Rough figures, taken from calculations and perturbed at random

An extra, interstitial Si atom beside Ge on the Si site in silicon was studied in approximate HSE06, where its binding energy with pair and constituents neutral equals -0.45 eV.
The nearest-neighbour configuration of Sn substituting for Ga and H at an interstitial site in wurtzite GaN (space group P63mc) was studied in approximate HSE06, where its binding energy of the pair in charge state 0 equals 0.83 eV.
W at a site normally held by Hf paired with the C-on-O substitution at nearest-neighbour distance in HfZrO4 (space group Pc) (an ordered alloy) was studied in approximate HSE06 (remark: some electrons of C_O–W_Hf(-4) may be the host's own), where its pair binding energy (C_O(-2) + W_Hf(-2) → C_O–W_Hf(-4)) equals 0.12 eV.
Within approximate HSE06, a complex of an Al atom occupying a Hf site and Sr at a Hf site in polar orthorhombic HfO2 (remark: the host may rearrange around Al_Hf–Sr_Hf(+3); the host may rearrange around Al_Hf(+1); the host may rearrange around Sr_Hf(+2)) is found to have a binding energy (positive if they attract) (Al_Hf(+1) + Sr_Hf(+2) → Al_Hf–Sr_Hf(+3)) of 0.84 eV.
Within approximate HSE06, Li occupying one Ga site and Li at a site normally held by Ga on neighbouring sites in β-Ga2O3 (space group C2/m) is found to have a binding energy (positive if they attract) (Fermi level at mid-gap) of -0.3 eV.
A complex of Be in place of one B atom and a C_N substitution in cubic BN was studied in approximate HSE06, where its binding energy (positive if they attract) (between neutral defects) equals 0.86 eV.
Within approximate HSE06, the Nb_Ti-V_Ti complex in anatase TiO2 is found to have a binding energy with the Fermi level at the conduction band's bottom of 0.49 eV.
A nearest-neighbor pair of Sn at a Ga site and an O_As substitution in zinc-blende GaAs was studied in approximate HSE06, where its binding energy (positive if they attract) (Fermi level at the valence band's top) equals -0.56 eV.
Substitutional boron on the aluminum sublattice next to yttrium in place of one aluminum atom in wurtzite AlN was studied in approximate HSE06, where its equilibrium binding energy at the valence band's top equals 0.29 eV.
Within approximate HSE06, Ta substituting for Sn directly beside the Zn-on-Sn substitution in rutile SnO2 (space group P42/mnm) is found to have a binding energy (positive if they attract) (Ta_Sn(+1) + Zn_Sn(-1) → Ta_Sn–Zn_Sn(0)) of 1.25 eV.
Within approximate HSE06, a Zn vacancy beside Ag replacing a Zn atom in wurtzite ZnO is found to have an energy released by the reaction Ag_Zn(0) + v_Zn(-2) → Ag_Zn–v_Zn(-2) of 0.52 eV.
A vacancy of Si next to a vacancy of Si in 3C-SiC (space group F-43m) was studied in approximate HSE06 (remark: v_Si–v_Si(0) can rearrange into a lower defect; v_Si can rearrange into a lower defect), where its binding energy evaluated at mid-gap equals 0.34 eV.
A complex of a vacant C site and B substituting for C at nearest-neighbour separation in C (space group Fd-3m) was studied in approximate HSE06 (remark: B_C–v_C(-3) may not be converged), where its energy lowering upon pairing, B_C(-1) + v_C(-2) → B_C–v_C(-3) equals -1.33 eV.
The Al vacancy immediately neighbouring the La-on-Al substitution in α-Al2O3 was studied in approximate HSE06 (remark: La_Al–v_Al(-3) may not be converged; La_Al–v_Al can rearrange into a lower defect; v_Al can rearrange into a lower defect), where its Fermi-level-dependent binding energy at the conduction band's bottom equals 0.87 eV.
Within approximate HSE06, the Si_La-Y_La pair in hexagonal La2O3 is found to have a reaction energy gain for Si_La(+1) + Y_La(0) → Si_La–Y_La(+1) of 0.59 eV.
C on O's site next to Cl on O's site in monoclinic ZrO2 was studied in approximate HSE06 (remark: a level of C_O–Cl_O may be missing), where its energy released by the reaction C_O(+3) + Cl_O(+1) → C_O–Cl_O(+4) equals -0.1 eV.
A complex of an Y_Ge substitution and an oxygen vacancy in quartz-type GeO2 was studied in approximate HSE06 (remark: the host may rearrange around Y_Ge–v_O(-1); Y_Ge can rearrange into a lower defect), where its fixed-charge binding energy (q = -1) equals 0.55 eV.
Within approximate HSE06, zirconium replacing an yttrium atom next to a hydrogen atom at an interstitial site in bixbyite Y2O3 is found to have a binding energy (positive if they attract) (between neutral defects) of 3.73 eV.
Within approximate HSE06, a complex of a single W atom replacing Mo and one H atom in an interstitial position at nearest-neighbour separation in bulk 2H-MoS2 is found to have a binding energy of the neutral pair of 0.1 eV.
Within approximate HSE06, the Ga_Si substitutional defect directly beside Li at an interstitial site in α-quartz SiO2 (remark: Ga_Si–Li_i(-2) can rearrange into a lower defect; the host may rearrange around Ga_Si–Li_i(-2); some electrons of Ga_Si–Li_i(-2) may be the host's own; Ga_Si–Li_i can rearrange into a lower defect; the host may rearrange around Li_i(-1)) is found to have a binding energy (positive if they attract) (Ga_Si(-1) + Li_i(-1) → Ga_Si–Li_i(-2)) of 0.23 eV.
Within approximate HSE06, a complex of fluorine substituting for oxygen and a missing oxygen atom in tetragonal SrTiO3 (remark: sensitive to the host's soft mode; the perfect host can distort, which the reference lacks) is found to have a binding energy (positive if they attract) (Fermi level at the conduction band's bottom) of 0.14 eV.
B on Si's site next to Mg on Si's site in β-Si3N4 (space group P63/m) was studied in approximate HSE06, where its binding energy for B_Si(-1) + Mg_Si(-2) → B_Si–Mg_Si(-3) equals -1.17 eV.
Within approximate HSE06, a complex of substitutional Hf on the In sublattice and an O interstitial in bixbyite In2O3 (space group Ia-3) is found to have a binding energy for E_F pinned at the conduction band's bottom of 1.43 eV.